Compound	Symmetry	Case	Functional	Result
Rb2PbI4	I4/mmm	-	ML-r2SCAN+rVV10	conduction-band effective mass 0.3 m_0
Ba4Sn6PbS18	Cm	-	ML-r²SCAN	high-frequency dielectric constant ε∞ (r2SCAN) 5.8
InGaAs2	I-42d	(102) surface, from the bulk band edges	ML-r²SCAN	valence band maximum below the vacuum level 5.1 eV
Zr10GaSi9N20	I-4	neutral nitrogen-site vacancy (V(N)), N-rich regime	ML-r²SCAN	defect formation enthalpy ΔHf 2.3 eV